Properties predicted by machine learning for real and hypothetical materials (not first-principles results):

cubic Bi4Si3O12 (100) contacted by cubic Fe4N (100) by ML-r2SCAN+rVV10 with HSE06 band edges (remark: this method failed a lab check) → electron barrier 2.31 eV
orthorhombic SrOsSi2 (space group Cmcm), migration of the silicon vacancy, path: the easiest by ML-r2SCAN on a learned potential's paths → migration barrier 1.63 eV